Estimated by a model fitted to DFT

- 2H-MoS₂, C-F pair (C_S–Fᵢ): ML-hybrid DFT (HSE06) (remark: shallow levels aren't counted) (1-/2-) level relative to the valence band maximum 1.31 eV
- MgO in Fm-3m, N on O's site next to interstitial Cu: ML-hybrid DFT (HSE06) (remark: shallow levels aren't counted) (0/2-) level relative to the valence band maximum 6.36 eV
- cubic O₃Y₂ in #206, Al-Ba pair (Al_Y–Ba_Y): ML-estimated hybrid DFT (HSE06) (remark: shallow levels aren't counted) (1+/0) level relative to the valence band maximum 0.97 eV
- monoclinic O₂Zr in #14, Se-Mn pair (Se_O–Mnᵢ): estimated hybrid DFT (HSE06) (remark: shallow levels aren't counted) (0/1-) level relative to the valence band maximum 4.53 eV
- zircon-type HfO₄Si, Ge-Zn pair (Ge_Hf–Zn_Si): ML-hybrid DFT (HSE06) (remark: shallow levels aren't counted) (0/1-) level relative to the valence band maximum 1.34 eV
- alpha-quartz SiO2 in P3221, interstitial Cu next to interstitial O: ML-hybrid DFT (HSE06) (remark: shallow levels aren't counted) (0/1-) level relative to the valence band maximum 3.94 eV
- zincblende AsGa, Na-O pair (Na_Ga–O_As): estimated hybrid DFT (HSE06) (remark: shallow levels aren't counted) (0/1-) level relative to the valence band maximum 0.08 eV
- O₄SiZr in #141, Ta-Be pair (Ta_Si–Beᵢ): ML-estimated hybrid DFT (HSE06) (remark: shallow levels aren't counted) (3+/1+) level relative to the valence band maximum 4.14 eV